# ML estimates (not calculations)

Crystal & Space group & Theory & ν \\
\hline
Na2YF4 & I4/mmm & ML-r2SCAN & 0.310 \\
YMgF5 & C2/c & ML-r2SCAN & 0.307 \\
CaLa4Sn15 & P4/mmm & ML-r2SCAN & 0.298 \\
CrSi3(PO4)6 & P1 & ML-r2SCAN+U & 0.184 \\
Bi(PO3)(SeO3) & Cmc21 & ML-r2SCAN+rVV10 & 0.256 \\
LaSi2 & I41/amd & ML-r2SCAN & 0.293 \\
Ca16Co7RhAu8C8 & P-6m2 & ML-r2SCAN & 0.308 \\
Sc2Mn5B4 & Fmmm & ML-r2SCAN & 0.257 \\
LaFeCuAl2 & P3m1 & ML-r2SCAN & 0.265 \\
Hf3Ni2Sn4 & C2/m & ML-r2SCAN & 0.345 \\
CsSb4O6I & P6/mmm & ML-r2SCAN+rVV10 & 0.282 \\
Ti2PtP2 & P63/mmc & ML-r2SCAN & 0.389 \\
TaPd6Ga & Cmc21 & ML-r2SCAN & 0.347 \\
Hf3H & R-3c & ML-r2SCAN & 0.294 \\
PrGeSi & Imma & ML-r2SCAN & 0.366 \\
CaCr2S4 & Pmmn & ML-r2SCAN & 0.255 \\
NiP2TiO6 & R3 & ML-r2SCAN+U & 0.313 \\
HfTaNb2Ge2As16 & C2/m & ML-r2SCAN & 0.225 \\
InCo8As5S & P6/mmm & ML-r2SCAN & 0.282 \\
Na2ZrSi2O7 & P-1 & ML-r2SCAN & 0.243 \\
Zr6NI12 & R-3 & ML-r2SCAN+rVV10 & 0.217 \\
RaMnMo2O8 & R-3 & ML-r2SCAN+U & 0.270 \\
TaPd2Cu & P4/mmm & ML-r2SCAN & 0.339 \\
Ti6Sr8Ni & R-3 & ML-r2SCAN & 0.293 \\